Estimated by a model fitted to DFT

Formula	Method	Remark	Work of separation [J/m²]
Pm-3m BaNbO3(111) on P63/mmc InSe(0001)	estimated r2SCAN+rVV10	this method failed a lab check: work of separation	0.99
Sc2Te3(001) [Fddd]/As2S3(010) [P21/c] stack	estimated r2SCAN+rVV10	-	0.41
LaGaO3(010) with an Ir(001) overlayer	estimated r2SCAN+rVV10	this method failed a lab check: a work of adhesion's change between two substrates	2.26
P4/nmm ZrS(001) on Fd-3m Bi2Ru2O7(110)	estimated r2SCAN+rVV10	-	2.12
Rh(100) [Fm-3m]/Ni2B(101) [I4/mcm] stack	estimated r2SCAN+rVV10	-	4.62
P63mc CdSe(10-10) on Fm-3m KI(100)	estimated r2SCAN+rVV10	-	0.25
Ta(110) [Im-3m]/ScPt3(100) [Pm-3m] stack	estimated r2SCAN+rVV10	-	6.07
HfTe2(0001) [P-3m1]/PaAs(100) [Fm-3m] stack	estimated r2SCAN+rVV10	-	0.68
Pm-3n V3Sb(100) on Fm-3m Th(100)	estimated r2SCAN+rVV10	-	2.95
Pt(111) [Fm-3m]/InBO3(10-14) [R-3c] stack	estimated r2SCAN+rVV10	this method failed a lab check: work of separation	1.19
V2AlC(0001) [P63/mmc]/Ta(100) [Im-3m] stack	estimated r2SCAN+rVV10	-	4.53
TiB2(10-11) [P6/mmm]/InGaAs2(112) [P-4m2] [zincblende (110)] stack	estimated r2SCAN+rVV10	this method failed a lab check: work of separation	1.67
Pb(100) [Fm-3m]/CaSO4(010) [Cmcm] stack	estimated r2SCAN+rVV10	this method failed a lab check: work of separation	0.27
Cr5B3(112) [I4/mcm]/CuS(0001) [P63/mmc] stack	estimated r2SCAN+rVV10	-	3.51
Pb(100) [Fm-3m]/SiTe2(01-11) [P-3m1] stack	estimated r2SCAN+rVV10	-	0.45
Cu(111) [Fm-3m]/Na(100) [Im-3m] stack	estimated r2SCAN+rVV10	-	1.21